{"formula": "Sm5Al3Ir3O18", "sg": "P-1", "case": "(10-1) surface", "xc": "ML-DFT (r2SCAN)", "remark": "4f levels left out", "ionization potential [eV]": 4.59}
{"formula": "Ba2AuGa7", "sg": "P63", "xc": "ML-DFT (r2SCAN)", "energy of formation [eV per atom]": -0.48}